Dy2TaNbCr2S11? ML-estimated shear modulus is 47 GPa.